Approximate values: calculated results with some random noise added.

Entry for interstitial copper paired with aluminum-site lanthanum in α-Al2O3 (#167): approximate DFT-HSE06 metastable ε(1+/0) − Ev = 7.1 eV.
For diffusion of interstitial carbon in rhombohedral YOF (#166, 4+ charge state) (remark: In r2SCAN a form with the displaced host atom further from the guest, or the host further rearranged, lies up to 0.2 eV below the lowest compact form; In r2SCAN the search met a form with two or more host atoms on other elements' sites, 1.8 eV under the path's top), the ΔEm for migration in the (0 0 1) plane expected from approximate DFT-r2SCAN is 1.7 eV.
Within approximate DFT-r2SCAN, the ε(1−/2−) − Ev for oxygen-site nitrogen paired with oxygen-site nitrogen in corundum (Al2O3) comes to about 3.2 eV.
With approximate DFT-r2SCAN, the highest transition state energy for dopant hopping for zinc-vacancy-assisted migration of zinc-site titanium in zinc-blende ZnS (#216, neutral charge state) is about 1.15 eV.
For a boron vacancy paired with boron-site silicon in zinc-blende BAs, we find the approximate DFT-HSE06 complex binding energy (positive if bound) for neutral pair from neutral constituents to be 1.73 eV.
System: titanium containing dissolved iridium at 550 kelvin; functional: approximate DFT-r2SCAN; free energy of solute segregation to grain boundaries: -0.57 eV.
For a bilayer with HfSeS on top of HfS2, the CBO (HfSeS − HfS2) expected from approximate r²SCAN+rVV10 with HSE06 band edges is 0.25 eV.
The short answer is that the approximate DFT-HSE06 metastable Ec − ε(1+/0) for oxygen-site fluorine paired with oxygen-site fluorine in sinoite (Si2N2O) is about 4.20 eV.
Within approximate HSE06 (VASP, on a learned potential's structure, coarse mesh), the segregation energy per point defect for the Rh Σ19(331) GB + O (interstitial, site 1) comes to -1.4 eV.
The upper bound on the 3D migration barrier for diffusion of interstitial hydrogen in tetragonal SnO (#129, 1+ charge state), according to approximate DFT-r2SCAN, is about 1.4 eV.
Based on approximate DFT-HSE06, the migration barrier for 3D percolation for N migration by the interstitial mechanism in ZrSiO4 (I41/amd, zircon-type, charge +3) is estimated at 3.3 eV.
If you need the metastable ε(0/1−) − Ev for an oxygen vacancy paired with gallium-site magnesium in monoclinic Ga2O3, approximate DFT-HSE06 gives about 2.5 eV.
System: the GaAs/Ge(001) heterojunction with Zn replacing an interfacial Ge atom (incorporated dose: 1.55x10^14 at/cm2); functional: approximate DFT-r2SCAN; E_rel (substitutional, Ge atomic layer 3, main interface site = 0): about 0.74 eV.
For a bilayer with ScOBr on top of PtSTe (remark: this method failed a lab check: barrier for holes), we find the approximate r²SCAN+rVV10 with HSE06 band edges VBO (PtSTe − ScOBr) to be about 3.1 eV.
